compound	space group	system	theory	remark	result
Na3Cd2PaS6	P-1	-	ML-r²SCAN+rVV10	-	m_e* 22.1 m_0
Dy4PbSb3	Pm-3m	-	ML-r²SCAN, quasi-harmonic to first order	-	mean linear thermal expansion coefficient at 300 K from r2SCAN 10.3 ppm/°C
Al2SiSnTe6	P3m1	300 K	ML-r²SCAN	-	κ_L (isotopically pure) 2.28 W/m-K
CsBaAsS3	P21/c	-	ML-HSE	-	estimated band gap 3.09 eV
CdBeTe2	Pca21	Te-on-Be antisite	ML-HSE	further charges may be stable	(-/0) CTL above the VBM 1.48 eV
Tl7Rh8Pb7OF43	P-31c	-	ML-r²SCAN	-	hole effective mass m_p* 18.4 m_0
chromium in platinum at 400 K	-	-	ML-r²SCAN	-	Gibbs free energy of grain boundary segregation 0.05 eV
BaRh3GeB	Cmcm	-	ML-r²SCAN	-	intrinsic resistivity at 300 K 32.3 μΩ·cm